Estimates for ideal, clean interfaces

- ZrMo2(111)/LaRu2(111) interface: estimated r²SCAN+rVV10 ideal work of separation (W_sep) 4.9 J m-2
- F-43m BeS(100) on Fm-3m K2PtCl6(100): estimated r²SCAN+rVV10 ideal work of separation (W_sep) 0.5 J m-2
- KCl(110)/BaSiN2(010) interface: estimated r²SCAN+rVV10 ideal work of separation (W_sep) 0.4 J m-2
- Nb3B4(001)/SrTe(100) interface: estimated r²SCAN+rVV10 (remark: this method failed a lab check: work of separation) ideal work of separation (W_sep) 1.2 J m-2
- Fd-3m HfMo2(100) on I41/a BaMoO4(112): estimated r²SCAN+rVV10 (remark: this method failed a lab check: work of separation) ideal work of separation (W_sep) 1.9 J m-2
- R-3m Bi4Se3(0001) on Pm-3m SrTl(111): estimated r²SCAN+rVV10 ideal work of separation (W_sep) 1 J m-2
- Cd(10-10)/HgCdO2(100) interface: estimated r²SCAN+rVV10 (remark: this method failed a lab check: work of separation) ideal work of separation (W_sep) 0.9 J m-2
- Rb2HgO2(001)/NaHoS2(0001) interface: estimated r²SCAN+rVV10 ideal work of separation (W_sep) 0.7 J m-2
- P4/mmm BaNb7O9(001) on Fm-3m Li2S(111): estimated r²SCAN+rVV10 (remark: this method failed a lab check: work of separation) ideal work of separation (W_sep) 0.7 J m-2
- SrIn2O4(001)/BaS3(001) interface: estimated r²SCAN+rVV10 ideal work of separation (W_sep) 0.9 J m-2
- CuZn(110) bonded to W-terminated WC(0001): estimated r²SCAN+rVV10 (remark: this method has passed no lab check, and failed one on pairs that react) separation work 3.9 J m-2
- Fm-3m HfN(100) on I4/mmm Bi2O2Te(103): estimated r²SCAN+rVV10 (remark: this method failed a lab check: work of separation) ideal work of separation (W_sep) 2 J m-2